Within ML-hybrid DFT (HSE06), the (11-20) surface of NaInO2 in R-3m (from the bulk band edges) is found to have an ionization energy of 6.24 eV.
Within ML-r²SCAN with HSE06 band edges, Li vacancy in Li3SbS4 in Pmn21 (in the growth that favours it most) (remark: further charges may be stable) is found to have a formation energy with Fermi level in mid gap of 0.93 eV.
H20C15S9N2O4 in C2/c was studied in ML-r²SCAN+rVV10, where its mean electron mass equals 7.0 m_e.
Li4 Ni1 O6 Se1 in C2, #5 (for T = 300 K) was studied in ML-r²SCAN+U+rVV10, where its isotopically pure lattice thermal conductivity equals 8.4 W/(m K).
Within ML-DFT (r2SCAN), a (21-30)-oriented In1 Lu4 N3 surface in P6_3/mmc, #194 is found to have a work function of 2.85 eV.
InGa3S6 in P-1 was studied in ML-DFT (r2SCAN), where its static permittivity equals 10.4.
Within an ML model of a dielectric-dependent hybrid+SOC, a LaScO3/KxNa1−xNbO3 (x = 0.5) heterostructure, strained to K0.5Ag0.5NbO3 (001) (remark: this method failed a lab check) is found to have an electron barrier from the first layer into the second of -3.17 eV.
amorphous Si51Ga49 oxynitride with 21% N was studied in ML-r²SCAN+rVV10 (remark: a learned potential made the glass), where its formation energy equals -2.11 eV/atom.